Surrogate-model predictions

crystal & functional & remark & W$_{sep}$ [J/m²] \\
\hline
Ti$_2$InN(0001) on a NiSi(111) substrate & surrogate r2SCAN+rVV10 & - & 4.52 \\
Na(110) on a Ga$_3$PO$_7$(11$\bar{2}$0) substrate & surrogate r2SCAN+rVV10 & this method failed a lab check: work of separation & 2.57 \\
TaAs$_2$(20$\bar{1}$) on a Ni$_2$Si(101) substrate & surrogate r2SCAN+rVV10 & - & 2.55 \\
P42/mnm IrO2(100) on R-3m RbLaSe2(10-14) & surrogate r2SCAN+rVV10 & this method failed a lab check: work of separation & 1.43 \\
hexagonal MoS$_2$(0001) on a LaTaO$_4$(001) substrate & surrogate r2SCAN+rVV10 & - & 0.41 \\
ThCu$_2$P$_2$(10$\bar{1}$1) on a CaO$_2$(001) substrate & surrogate r2SCAN+rVV10 & - & 1.91 \\
LaRh(001) on a Sn(110) substrate & surrogate r2SCAN+rVV10 & - & 2.35 \\
I4/mcm Nb5Ge3(110) on R-3 Mo3Te4(01-12) & surrogate r2SCAN+rVV10 & - & 1.96 \\
Mo$_3$B$_2$(100) on a LaMg$_2$(111) substrate & surrogate r2SCAN+rVV10 & - & 3.09 \\
NbIr$_3$(100) on a LaNi$_2$(100) substrate & surrogate r2SCAN+rVV10 & - & 4.13 \\
VP(10$\bar{1}$0) on a HfSiO$_4$(100) substrate & surrogate r2SCAN+rVV10 & this method failed a lab check: work of separation & 0.9 \\
MgSb$_2$O$_6$(001) on a BaSnO$_3$(100) substrate & surrogate r2SCAN+rVV10 & - & 1.66 \\
Nb$_5$B$_6$(010) on a ThP(100) substrate & surrogate r2SCAN+rVV10 & - & 2.72 \\
Hf$_5$Al$_3$N(10$\bar{1}$0) on a PrHg(100) substrate & surrogate r2SCAN+rVV10 & - & 2.5 \\
NbRh$_3$(110) on a LaZn$_5$(0001) substrate & surrogate r2SCAN+rVV10 & - & 3.92 \\
Sr(10$\bar{1}$0) on a SrCuAs(0001) substrate & surrogate r2SCAN+rVV10 & this method failed a lab check: work of separation & 1.25 \\